Approximate values from a learned model

crystal, functional, remark, material density [g/cm3]
melt-quenched amorphous strontium silicon oxide (Sr₀.₆₉Si₀.₃₁O₁.₃₁), ML-r2SCAN+rVV10, a learned potential made the glass, 4.06